Within ML-r²SCAN+rVV10 with HSE06 band edges, an Au(110) contact to 1L BiOBr (remark: this method failed a lab check) is found to have a Schottky barrier to the conduction band of -0.3 eV.
Within ML-r²SCAN+rVV10 with HSE06 band edges, a Ti(10-10) contact to 1L PbI2 (remark: this method failed a lab check) is found to have a Schottky barrier to the conduction band of 1.0 eV.
Within ML-r²SCAN+rVV10 with HSE06 band edges, a Sb(0001) contact to 1L BiOCl (remark: this method failed a lab check) is found to have a Schottky barrier to the conduction band of 0.0 eV.
Within ML-r²SCAN+rVV10 with HSE06 band edges, a Rh(111) contact to 1L WS2 (remark: this method failed a lab check) is found to have a Schottky barrier to the conduction band of 0.9 eV.
Within ML-r²SCAN+rVV10 with HSE06 band edges, monolayer ZrSe3 on NbS2 (remark: this method failed a lab check) is found to have a Schottky barrier to the conduction band of 1.1 eV.
a Cu(110) contact to 1L PdSe2 was studied in ML-r²SCAN+rVV10 with HSE06 band edges (remark: this method failed a lab check), where its Schottky barrier to the conduction band equals 0.9 eV.
Within ML-r²SCAN+rVV10 with HSE06 band edges, monolayer HfS2 on Cu3Au(111) (remark: this method failed a lab check) is found to have a Schottky barrier to the conduction band of 0.3 eV.
Within ML-r²SCAN+rVV10 with HSE06 band edges, a Ta(110) contact to 1L Bi2Se3 (remark: this method failed a lab check) is found to have a Schottky barrier to the conduction band of -0.4 eV.
Within ML-r²SCAN+rVV10 with HSE06 band edges, a Rh(110) contact to 1L Sb2Te3 (remark: this method failed a lab check) is found to have a Schottky barrier to the conduction band of -0.1 eV.
a ZrSiTe contact to 1L MoTe2 was studied in ML-r²SCAN+rVV10 with HSE06 band edges (remark: this method failed a lab check), where its Schottky barrier to the conduction band equals 1.2 eV.
Within ML-r²SCAN+rVV10 with HSE06 band edges, a Tl(10-10) contact to 1L WSSe (Se side down) (remark: this method failed a lab check) is found to have a Schottky barrier to the conduction band of 0.6 eV.
Within ML-r²SCAN+rVV10 with HSE06 band edges, a Cd(10-10) contact to 1L BiOI (remark: this method failed a lab check) is found to have a Schottky barrier to the conduction band of -0.4 eV.
monolayer InSe on Ir(111) was studied in ML-r²SCAN+rVV10 with HSE06 band edges (remark: this method failed a lab check), where its Schottky barrier to the conduction band equals 0.6 eV.
monolayer SnS2 on PtTe2 was studied in ML-r²SCAN+rVV10 with HSE06 band edges (remark: this method failed a lab check), where its Schottky barrier to the conduction band equals 0.2 eV.
Within ML-r²SCAN+rVV10 with HSE06 band edges, a TiS2 contact to 1L WSSe (Se side down) (remark: this method failed a lab check) is found to have a Schottky barrier to the conduction band of 2.0 eV.
Within ML-r²SCAN+rVV10 with HSE06 band edges, a Tl(0001) contact to 1L InSe (remark: this method failed a lab check) is found to have a Schottky barrier to the conduction band of 0.0 eV.